Compound, Space group, Functional, C33 [GPa]
BaIrIn2Ge, I4mm, ML-r2SCAN, 105